At the ML-r2SCAN+rVV10 with HSE06 band edges level, MoTe2 (0001) [P6_3/mmc] covered by BaAgSb (10-10) [P6_3/mmc] shows a valence offset (film less substrate) of 1.27 eV. At the ML-DFT (r2SCAN) level, Ca9MnCu3P4O30 (space group R-3) (at 300 K) shows an isotopically pure lattice thermal conductivity of 1.47 W/(m K). According to ML-DFT (r2SCAN), V_O^{0} in Pa2O2Cl5 (space group Cmmm, no. 65) (O-rich) has a formation energy of 5.84 eV. According to ML-DFT (r2SCAN), YSn3 on Ga2AsSb(001) has an interface energy of 0.03 J/m². According to ML-r2SCAN with HSE06 band edges, S_i in MgZrS3 (space group R-3, no. 148) (remark: further charges may be stable) has a transition level above valence band (+1/0) of 0.60 eV. According to ML-hybrid DFT (HSE06), Si8H13ClN4O3 (space group C2) has an estimated band gap of 6.19 eV. At the ML-hybrid DFT (HSE06) level, BaHf5O11 (space group P2_1/c, no. 14) shows an electronic permittivity of 3.89. At the ML-DFT (r2SCAN) level, TiNiBi (space group F-43m, no. 216) (remark: without LO-TO splitting) shows a highest zone-center phonon frequency of 202 cm-1. According to ML-r2SCAN+rVV10, the monolayer BiOBr/IrO2 (110) interface has a unrelaxed work of separation of 0.74 J/m². At the ML-r2SCAN with HSE06 band edges level, Nb_Ga in strontium gallate (space group P2_1/c, no. 14) (remark: further charges may be stable) shows a transition level above valence band (0/-1) of 4.77 eV. At the ML-DFT (r2SCAN) level, YNiRh2Si2 (space group Imma) shows an estimated band gap of 0.00 eV. At the ML-HSEsol level, Ca3Si4Ir (space group P6_3/mmc, no. 194) shows an estimated band gap of 0.00 eV.